Output of a DFT surrogate for materials that may not exist (not first-principles results):

Task: estimate the ML-r²SCAN+rVV10 shifted to the HSE06 gap result for Rb₂Hg₂PuSe₄ (C2/m, monoclinic).
Answer: estimated absorption threshold measured from the band-gap energy 0.188 eV

Task: estimate the ML-r²SCAN shifted to the HSE06 gap result for Fr₃(BF₄)F₂ (Cmc2₁, orthorhombic).
Answer: estimated absorption threshold measured from the band-gap energy 0.637 eV

Q: What does ML-r²SCAN shifted to the HSE06 gap give for TlSi₂HgO₅ (Fm3̄, cubic)?
A: The estimated absorption threshold measured from the band-gap energy is 0.144 eV.

Task: estimate the ML-r²SCAN+rVV10 shifted to the HSE06 gap result for CsNa₂TeCl (R3c, rhombohedral).
Answer: estimated absorption threshold measured from the band-gap energy 0.141 eV

Task: estimate the ML-r²SCAN+rVV10 shifted to the HSE06 gap result for C₁₂H₃₂Se₂Si₄ (P1̄, triclinic).
Answer: estimated absorption threshold measured from the band-gap energy 0.141 eV

Task: estimate the ML-r²SCAN+rVV10 shifted to the HSE06 gap result for ordered FrI₀.₇₅Cl₀.₂₅ (Cmmm, orthorhombic).
Answer: estimated absorption threshold measured from the band-gap energy 0.115 eV

Task: estimate the ML-r²SCAN shifted to the HSE06 gap result for Hf₂TiAs₂S₃O₆ (C2/c, monoclinic).
Answer: estimated absorption threshold measured from the band-gap energy 0.186 eV

Task: estimate the ML-r²SCAN shifted to the HSE06 gap result for TlGaS2O8 (P-3m1).
Answer: estimated absorption threshold measured from the band-gap energy 0.693 eV